In$_{3}$Co$_{2}$Pd$_{6}$RhAu$_{2}$ in Cmm2 by ML-r²SCAN => imaginary part of the dielectric constant at a wavelength of 633 nm 19.8
Zr$_{20}$Ge$_{13}$ in P2/m by ML-r²SCAN => imaginary part of the dielectric constant at a wavelength of 633 nm 18.7
Th$_{3}$CuAg$_{2}$ in P4/mmm by ML-r²SCAN => imaginary part of the dielectric constant at a wavelength of 633 nm 17.8
OsBe$_{22}$ in Fd-3m by ML-r²SCAN => imaginary part of the dielectric constant at a wavelength of 633 nm 22.8